ML-r2SCAN with HSE06 band edges gives a V_S center in cubic IrPS in P213, cubic (at the chemical potential limit most favorable to the defect) (remark: further charges may be stable) a defect formation energy ΔHD,q (q = +1, EF = EV) of 2.10 eV.
ML-DFT (r2SCAN) gives monoclinic SrGe2O4 in P21/c, monoclinic a Debye temperature of 345 K.
ML-DFT (r2SCAN) predicts that monoclinic CuAu2Mg8 in C2/m, monoclinic has a cohesion energy of 2.50 eV per atom.
ML-r2SCAN+rVV10 shifted to the HSE06 gap gives monoclinic ThAg2I6 in P21/c, monoclinic an optical absorption edge at 10 μm⁻¹ (direct transitions only) of 3.74 eV.
ML-HSE06 with spin–orbit coupling gives the interface of In0.75Ga0.25P with Zn0.1875Cd0.1875Mg0.625S0.3125Se0.6875 on InP(001) an estimated Eg(In0.75Ga0.25P) of 1.38 eV.
ML-DFT (r2SCAN) gives orthorhombic NdY2As2 in Pmc21, orthorhombic a cohesion energy of 5.01 eV per atom.
ML-r2SCAN+rVV10 gives Si2H2Cl2N2CaS2 in P212121 an estimated volume deformation potential of the band gap aV of 0.25 eV.
ML-r2SCAN shifted to the HSE06 gap predicts that cubic SnGa2Mg2F12 in Fm-3m, cubic has a refractive index n (λ = 589 nm) of 1.52.